Estimated by a model fitted to DFT

{"compound": "cubic TiIr3 (100) on a rock-salt thorium monoselenide (100) substrate", "method": "ML-estimated r²SCAN+rVV10", "work of separation (WoS) [J/m²]": 3.26}